Every entry in this file is a machine-learned estimate of what the listed functional would return, not a calculated or measured result. Some random noise has been added.

ML-estimated r2SCAN puts the work of separation (relaxed, with the impurity staying on whichever surface gives the lower energy) for the Al(001)/B-ended aluminium diboride-type AlB2(0001) junction incorporating 9.7 H atoms per square nanometre (remark: not checked against measurements) at 0.9 J/m2.
The ML-estimated r2SCAN+rVV10 data give the relaxed adhesion energy (work per area to split the interface, minimized over which surface keeps the impurity) for a layer of Al(111) on a substrate of N-ended antiperovskite-type Ti3AlN(001) with a sheet density of 7.1e14 O atoms per cm² sandwiched between them (remark: this method has passed no lab check, and failed one on pairs that react) as 1.0 J/m².
Modelling the N_O substitutional defect paired with Se occupying one O site at nearest-neighbour distance in ZrO2 with ML-estimated HSE06, one finds that the binding energy (separated minus paired, all defects neutral) is 0.38 eV.
Using ML-estimated HSE06, we find that the binding energy (cost of moving the two defects far apart, all species neutral) for Te substituting for N paired with W on the Al sublattice at nearest-neighbour distance in AlN (P63mc) is 0.8 eV.
Our ML-estimated HSE06 estimate of the binding energy (neutral pair relative to its separate neutral parts, positive if bound) for P at a site normally held by As paired with an extra N atom between lattice sites at nearest-neighbour distance in zinc-blende GaAs is 0.98 eV.
The total vacancy-dopant binding energy that ML-estimated HSE06 assigns to a vacancy with two Ge and two C on neighbouring lattice sites in Si (remark: all defects neutral) is 2.1 eV.
Next is Se on a host lattice site placed at the Cr-on-Ge(001) interface (remark: an idealized interface), where ML-estimated r2SCAN puts the dopant segregation energy (best interface site relative to the semiconductor interior, negative if the interface is preferred) at -2.53 eV.
In the case of Rh(111) deposited over 9.8 atoms/nm² of O on α-cristobalite-type SiO2(101) (remark: this method failed a lab check: a work of adhesion's change between two substrates), the relaxed work of separation (cost per unit area of detaching the film, with the impurity on the more favourable face) from ML-estimated r2SCAN+rVV10 is 0.41 J/m2.
The association energy (energy released on pairing, with all species neutral) for a pair of adjacent defects in SiGe, ordered as zinc blende (the real alloy is random) comprising Al on the Ge sublattice and S on the Ge sublattice, according to ML-estimated HSE06, is about 1.1 eV.
ML-estimated r2SCAN | Te on a host lattice site at the plane of contact between amorphous Lu0.8Ti0.2O1.6 and Si(001) (remark: an idealized interface; a learned potential made the glass) | dopant segregation energy (best interface site relative to the semiconductor interior, negative if the interface is preferred) | -0.3 eV
